Estimated by a model fitted to DFT

## 4H-SiC, first-neighbour pair formed by Sr on the Si sublattice and the Sr_C substitutional defect
estimated HSE06 results
stabilization energy of the pair in Sr_C(+2) + Sr_Si(0) → Sr_C–Sr_Si(+2): 3.41 eV

## cuprite Cu2O, complex of C at an interstitial site and the V_Cu defect at nearest-neighbour separation
surrogate HSE06 results
fixed-charge binding energy for v_Cu(-1) + C_i(+2) → v_Cu–C_i(+1): 3.6 eV

## α-Al2O3, one N atom in an interstitial position in the first coordination shell of Cl at a site normally held by O
ML-predicted HSE06 results
binding energy with pair and constituents neutral: 5.14 eV

## monoclinic HfO2 in P21/c, single B atom replacing Hf next to Lu occupying one Hf site
ML-estimated HSE06 results
binding energy (positive if they attract) (between neutral defects): 1.39 eV

## MgO in Fm-3m, B_Mg-La_Mg pair
ML-estimated HSE06 results
binding energy at E_F = the conduction band's bottom: 1.91 eV

## diamond cubic Si in Fd-3m, interstitial C next to interstitial Ni
estimated HSE06 results
binding energy (positive if they attract) (between neutral defects): 0.88 eV

## rutile GeO2, one F atom in an interstitial position in the first coordination shell of the Cu interstitial
surrogate HSE06 results
pair binding energy (Cu_i(+1) + F_i(-1) → Cu_i–F_i(0)): 0.9 eV

## wurtzite AlN, complex of a vacancy on the Al sublattice and an interstitial Fe atom at nearest-neighbour separation
surrogate HSE06 results
pair binding energy at total charge 0: 4.13 eV

## rutile SnO2 in P42/mnm, 1NN complex of one Si atom in place of a host Sn atom with one N atom in place of a host O atom
estimated HSE06 results
defect-pair binding energy for N_O(0) + Si_Sn(0) → N_O–Si_Sn(0): 0.12 eV

## β-Ga2O3, substitutional Ta on the Ga site paired with an interstitial Fe atom at nearest-neighbour distance
ML-HSE06 results
binding energy associated with Ta_Ga(0) + Fe_i(0) → Ta_Ga–Fe_i(0): 0.27 eV

## diamond-cubic Ge, H_i-N_i pair
ML-estimated HSE06 results
binding energy (positive if they attract) (H_i(+1) + N_i(-1) → H_i–N_i(0)): 2.24 eV

## low quartz (SiO2), single Zr atom replacing Si with the Si_i defect as its nearest neighbour
estimated HSE06 results
fixed-charge binding energy for Zr_Si(0) + Si_i(+1) → Zr_Si–Si_i(+1): 0.96 eV